Estimated by a model fitted to DFT

Compound & Theory & Remark & Interfacial work of separation [J/m^2] \\
\hline
Co$_{2}$FeAl(111)/FeNi$_{3}$(100) & estimated r2SCAN+rVV10 & - & 4.73 \\
Pmn21 Cu2MgSiS4(010) on P63/mmc LaSeF(0001) & estimated r2SCAN+rVV10 & - & 0.44 \\
P63/mmc MoTe2(0001) on F-43m LuNiSb(110) & estimated r2SCAN+rVV10 & - & 0.79 \\
hafnium dihydride (101)/rhombohedral alumina(01$\bar{1}$2) & estimated r2SCAN+rVV10 & this method failed a lab check: work of separation & 1.18 \\
Pm-3n Nb3Au(110) on Fddd Sc2S3(001) & estimated r2SCAN+rVV10 & this method failed a lab check: work of separation & 2.25 \\
cerium(111)/titanium monosilicide (110) & estimated r2SCAN+rVV10 & this method has passed no lab check, and failed one on pairs that react & 2.54 \\
aluminum(111)/VRh$_{3}$(100) & estimated r2SCAN+rVV10 & - & 4.94 \\
niobium arsenide (103)/Sr$_{2}$PdO$_{3}$(101) & estimated r2SCAN+rVV10 & this method failed a lab check: work of separation & 0.8 \\
HoMg(110)/rhodium(111) & estimated r2SCAN+rVV10 & - & 4.25 \\
Zr$_{3}$O(10$\bar{1}$1)/cobalt aluminide (110) & estimated r2SCAN+rVV10 & - & 3.25 \\
Ru$_{2}$B$_{3}$(10$\bar{1}$0)/dihafnium silicide (101) & estimated r2SCAN+rVV10 & - & 4.66 \\
Fm-3m Ca(110) on Pm-3m AuZn(110) & estimated r2SCAN+rVV10 & - & 2.59 \\
P63/mmc Hf(10-10) on R-3m As(0001) & estimated r2SCAN+rVV10 & - & 2.85 \\
nickel ditelluride (0001)/Sc$_{5}$Si$_{3}$(0001) & estimated r2SCAN+rVV10 & - & 2.26 \\
cobalt aluminide (110)/dinickel boride (101) & estimated r2SCAN+rVV10 & this method has passed no lab check, and failed one on pairs that react & 4.24 \\
NbIr(101)/cadmium fluoride (110) & estimated r2SCAN+rVV10 & this method failed a lab check: work of separation & 1.92 \\
SrNb$_{4}$O$_{6}$(001)/Ir$_{3}$Ge$_{7}$(110) & estimated r2SCAN+rVV10 & - & 1.43 \\
cobalt digermanide (110)/silver gallium sulfide (101) & estimated r2SCAN+rVV10 & this method failed a lab check: work of separation & 1.56 \\
I41md NbP(101) on F-43m ZnSe(100) & estimated r2SCAN+rVV10 & this method failed a lab check: work of separation & 1.71 \\
silver oxide (110)/strontium titanate (110) & estimated r2SCAN+rVV10 & - & 0.89 \\
IrGe(001)/palladium monosilicide (101) & estimated r2SCAN+rVV10 & - & 2.56 \\
AgMg(110) on YVO4(100) (zircon structure) & estimated r2SCAN+rVV10 & this method failed a lab check: a work of adhesion's change between two substrates & 0.74 \\
P6/mmm BaAg5(0001) on R-3m Ba3V2O8(0001) & estimated r2SCAN+rVV10 & this method failed a lab check: work of separation & 0.96 \\
CoPt(100)/gallium(III) sulfide (010) & estimated r2SCAN+rVV10 & this method failed a lab check: work of separation & 1.15 \\